Machine-learning estimates, not calculations

estimated r2SCAN+rVV10 predicts that a tetragonal Pt2Si(100)/orthorhombic Sc2Te3(001) stack (remark: this method failed a lab check: work of separation) has a work of separation of 1.44 J/m².
estimated r2SCAN+rVV10 gives a bct In(110)/tetragonal AlInAs2(112) [zincblende (110)] stack (remark: this method failed a lab check: work of separation) a work of separation of 0.82 J/m².
estimated r2SCAN+rVV10 gives a face-centered cubic Pb(100)/tetragonal TaRu(110) stack a work of separation of 2.41 J/m².
estimated r2SCAN+rVV10 gives a tetragonal Mo5Ge3(110)/delafossite PtCoO2(0001) stack a work of separation of 5.86 J/m².
estimated r2SCAN+rVV10 gives a tetragonal ZnP2(001)/tetragonal CaO2(001) stack a work of separation of 0.56 J/m².
estimated r2SCAN+rVV10 gives a hexagonal WS2(0001)/monoclinic Te2O5(10-1) stack a work of separation of 0.27 J/m².
estimated r2SCAN+rVV10 predicts that a cubic LuMg(111)/half-Heusler YNiSb(100) stack (remark: this method failed a lab check: work of separation) has a work of separation of 2.39 J/m².
estimated r2SCAN+rVV10 predicts that an orthorhombic Ba2ZnBi2(011)/rhombohedral KNdS2(0001) stack has a work of separation of 0.42 J/m².